Estimated by a model fitted to DFT

TaRu (101) (P4/mmm) on a ScPtSb (110) (F-43m) substrate
functional: surrogate r²SCAN+rVV10
remark: this method failed a lab check: work of separation
interfacial work of separation: 3.25 J/m²

osmium (0001)/lithium phosphate (010)
functional: surrogate r²SCAN+rVV10
remark: this method failed a lab check: a work of adhesion's change between two substrates
interfacial work of separation: 0.81 J/m²

P-3m1 HfTe2(0001) on R-3m PdCoO2(01-12)
functional: surrogate r²SCAN+rVV10
interfacial work of separation: 0.54 J/m²

I4/mcm Mo5Si3(110) on P42/mnm TiO2(101)
functional: surrogate r²SCAN+rVV10
remark: this method failed a lab check: work of separation
interfacial work of separation: 1.93 J/m²

MnIr (112) (P4/mmm) on a magnesium antimonide (0001) (P-3m1) substrate
functional: surrogate r²SCAN+rVV10
remark: this method failed a lab check: work of separation
interfacial work of separation: 2.51 J/m²

nickel monoaluminide (110)/Ti-terminated Ti₂GaC (0001)
functional: surrogate r²SCAN+rVV10
remark: this method has passed no lab check, and failed one on pairs that react
interfacial work of separation: 4.21 J/m²

NbPd₃ (001) (I4/mmm) on a cobalt disilicide (110) (Fm-3m) substrate
functional: surrogate r²SCAN+rVV10
interfacial work of separation: 4.34 J/m²

scandium digermanide (010) (Cmcm) on a RbHoS₂ (11-20) (R-3m) substrate
functional: surrogate r²SCAN+rVV10
remark: this method failed a lab check: work of separation
interfacial work of separation: 0.95 J/m²